Machine-learning estimates, not calculations

HfO2, vacancy-mediated P_O (V_O partner) in the -1 charge state, polar orthorhombic
functional: estimated r2SCAN
migration energy: 2.78 eV

InGaZnO4 in P2/m, substitutional Mg on the Zn sublattice paired with P at a Ga site, an ordered alloy
functional: estimated HSE06
remark: shallow levels aren't counted
E(+2/0) − E_VBM: 2.89 eV